Estimated by a model fitted to DFT

Task: estimate the ML-hybrid DFT (HSE06) result for a Be–vacancy defect pair (Be(W)–v(W)) in tungstenite (WS2) (P6_3/mmc) (remark: shallow levels aren't counted).
Answer: (-/2-) thermodynamic transition level above the valence band edge 0.67 eV

Task: estimate the ML-hybrid DFT (HSE06) result for a Zr–vacancy defect pair (Zr(Be)–v(Be)) in alpha-BeO (remark: shallow levels aren't counted).
Answer: (-/2-) thermodynamic transition level above the valence band edge 7.47 eV

Q: What does surrogate hybrid DFT (HSE06) give for a C–In defect pair (C(O)–In(Ge)) in alpha-quartz GeO2 (remark: shallow levels aren't counted)?
A: The (+/0) thermodynamic transition level above the valence band edge is 3.42 eV.

Task: estimate the ML-estimated hybrid DFT (HSE06) result for a N–Y defect pair (N(C)–Y(C)) in cubic diamond (C) (remark: shallow levels aren't counted).
Answer: (+/0) thermodynamic transition level above the valence band edge 1.44 eV